Estimated by a model fitted to DFT

| formula | method | work of separation [J/m²] |
|---|---|---|
| InTe(100) on top of MoP2(010) | surrogate r2SCAN+rVV10 | 0.72 |
| I4/mmm Bi2O2Se(103) on R-3m RbSmSe2(0001) | surrogate r2SCAN+rVV10 | 0.32 |